Compound & Space group & Case & Functional & Remark & Result \\
\hline
Fm$\bar{3}$m Al(111) on a P4$_2$/mnm SnO$_2$(110) substrate & - & - & ML-r2SCAN+rVV10 & this method failed a lab check & work of separation 1.9 J m⁻² \\
LiB4As2S10 & Cmcm & - & ML-HSE06 & - & optical dielectric constant 5.4 \\
amorphous Al$_2$O$_3$ with an Au$_3$V metal gate, with 4.5 O/nm² at the interface & - & - & ML-r2SCAN & a learned potential made the glass; this method failed a lab check & EWF 5.6 eV \\
AuLiTh & P4/nmm, tetragonal & - & ML-PBEsol+SOC & - & electrical resistivity at 300 K 44 μΩ cm \\
amorphous Al–Mg–O–N (25 at.% Al, 24 at.% Mg, 30.1 at.% O and 20.9 at.% N) & - & - & ML-r2SCAN+rVV10 & a learned potential made the glass & mass density 2.9 g/cc \\
amorphous GeAsSe (atomic ratio Ge:As:Se = 41:14:45) & - & - & ML-r2SCAN with HSE06's shift & a learned potential made the glass; this method failed a lab check & predicted Tauc band gap 0.9 eV \\
Au$_7$BiCr & Amm2, orthorhombic & - & ML-r2SCAN & - & plasma frequency 4.2 eV \\
CaFePdAs2 & I-4m2 & (116) surface & ML-r2SCAN & - & workfunction 4.1 eV \\
amorphous SiO2/HfO2 with an oxide layer of 75% Ga and 25% Y & - & - & ML-r2SCAN & a learned potential made the glass; this method failed a lab check; the HfO2 is largely crystalline & ΔV$_{th}$ -0.03 V \\
Zn2Sn2As3P & C2 & - & ML-r2SCAN+rVV10 & - & hole effective mass m$_p$* 0.3 mₑ \\
O$_3$TiZn & R3c, rhombohedral & hydrogen in an interstitial position & an ML model of the study of a defect (r2SCAN, against HSE06's band edges, with one trapped carrier's self-interaction removed) & further charges may be stable & defect formation energy at mid-gap under the most favorable growth conditions 0.4 eV \\
Ba3In2O6 & I4/mmm & (101) surface & ML-r2SCAN & - & E$_{surf}$ 0.8 J m⁻² \\
rhombohedral rubidium lithium gallium fluoride Rb$_2$LiGa$_3$F$_{12}$ & R$\bar{3}$m, No. 166 & T = 300 K & ML-r2SCAN & - & lattice thermal conductivity κ$_{pure}$ of isotopically pure material 1.3 W/(m·K) \\
Sr2Zn5Sb2 & C2/m & - & ML-r2SCAN & - & predicted energy band gap 0.0 eV \\
amorphous In87Ti13 oxide & - & - & ML-r2SCAN+rVV10 & a learned potential made the glass & Young's modulus (Y) 109 GPa \\
amorphous GeAsPSe (atomic ratio Ge:As:P:Se = 13:6:14:67) & - & - & ML-r2SCAN & a learned potential made the glass & static relative permittivity ε$_r$ 9 \\